Estimates for ideal, clean interfaces

cubic ScPd₃(111) on a hexagonal Sm(0001) substrate by estimated r2SCAN+rVV10 -> work of separation (WoS) 3.09 J/m2
cubic BaSnO₃(100) on a tetragonal AgGaS₂(101) substrate by estimated r2SCAN+rVV10 -> work of separation (WoS) 1.14 J/m2
orthorhombic LiC(101) on a cubic PbS(100) substrate by estimated r2SCAN+rVV10 -> work of separation (WoS) 0.38 J/m2
R-3m KNdTe2(10-14) on I-42d MgSiAs2(110) by estimated r2SCAN+rVV10 -> work of separation (WoS) 0.47 J/m2
tetragonal Ta₂Si(211) on a tetragonal ZrH₂(101) substrate by estimated r2SCAN+rVV10 -> work of separation (WoS) 2.82 J/m2
orthorhombic TlF₃(101) on a cubic SnTe(111) substrate by estimated r2SCAN+rVV10 -> work of separation (WoS) 1.92 J/m2
orthorhombic TiSi(001) on a monoclinic MoTe₂(001) substrate by estimated r2SCAN+rVV10 -> work of separation (WoS) 1.16 J/m2
P63/mmc Ta4AlC3(0001) on P6/mmm SrAg5(0001) by estimated r2SCAN+rVV10 -> work of separation (WoS) 2.93 J/m2
La(111) on LiTaO3(11−20) (lithium niobate structure) by estimated r2SCAN+rVV10 (remark: this method failed a lab check: a work of adhesion's change between two substrates) -> interfacial cleavage energy 1.8 J/m2
orthorhombic Pd₃Te₂(010) on a hexagonal Tc(0001) substrate by estimated r2SCAN+rVV10 -> work of separation (WoS) 3.07 J/m2
R-3m PdCoO2(0001) on R-3m SrSn2As2(0001) by estimated r2SCAN+rVV10 -> work of separation (WoS) 2.48 J/m2
cubic CdS(110) on an orthorhombic CaSnO₃(010) substrate by estimated r2SCAN+rVV10 -> work of separation (WoS) 0.67 J/m2
cubic InSb(110) on a tetragonal Bi₂O₂Se(101) substrate by estimated r2SCAN+rVV10 -> work of separation (WoS) 0.36 J/m2
hexagonal Si₃N₄(0001) on a trigonal MgCl₂(0001) substrate by estimated r2SCAN+rVV10 -> work of separation (WoS) 0.25 J/m2
cubic YNi₂(110) on a rhombohedral GeTe(112̄0) substrate by estimated r2SCAN+rVV10 (remark: this method failed a lab check: work of separation) -> work of separation (WoS) 2.49 J/m2
cubic Pt(100) on a rhombohedral LaCuO₂(011̄2) substrate by estimated r2SCAN+rVV10 (remark: this method failed a lab check: work of separation) -> work of separation (WoS) 1.63 J/m2
cubic HfN(100) on a cubic SrTe(100) substrate by estimated r2SCAN+rVV10 (remark: this method failed a lab check: work of separation) -> work of separation (WoS) 0.69 J/m2
tetragonal FePt(101) on a tetragonal AgInS₂(101) substrate by estimated r2SCAN+rVV10 (remark: this method failed a lab check: work of separation) -> work of separation (WoS) 1.62 J/m2
P21/m MoTe2(001) on I4/mcm Ta5Si3(101) by estimated r2SCAN+rVV10 -> work of separation (WoS) 1.63 J/m2
monoclinic Ni₃Sn₄(100) on a trigonal HfS₂(0001) substrate by estimated r2SCAN+rVV10 (remark: this method failed a lab check: work of separation) -> work of separation (WoS) 1.2 J/m2
orthorhombic Si₂N₂O(110) on a cubic C(111) substrate by estimated r2SCAN+rVV10 -> work of separation (WoS) 2.63 J/m2
cubic ScPd₃(100) on a cubic Rb₂Se(111) substrate by estimated r2SCAN+rVV10 (remark: this method failed a lab check: work of separation) -> work of separation (WoS) 0.78 J/m2
hexagonal Zr(0001) on a cubic Pt(100) substrate by estimated r2SCAN+rVV10 -> work of separation (WoS) 6.58 J/m2
hexagonal AlTi₄N₃(0001) on an orthorhombic AlGaN₂(100) [wurtzite (11-20)] substrate by estimated r2SCAN+rVV10 (remark: this method failed a lab check: work of separation) -> work of separation (WoS) 3.59 J/m2